ML-r2SCAN meta-GGA gives the Vac_O× defect in lead metagermanate in P4mm (O-rich) a defect formation energy without geometry optimisation of 4.27 eV. ML-r2SCAN meta-GGA predicts that SrAuZn₂Al in Imm2 has an ε2 at 1.5 eV excluding the intraband (Drude) term of 25.3.